- strontium tin sulfide SrSnS₂ [P-31m]: ML-r²SCAN (remark: without LO-TO splitting) highest zone-center phonon frequency 239 cm⁻¹
- TiSi(210) on Ge₂As₂Te₅(0001): ML-r2SCAN+rVV10 with HSE06 band edges (remark: this method failed a lab check) electron barrier -0.01 eV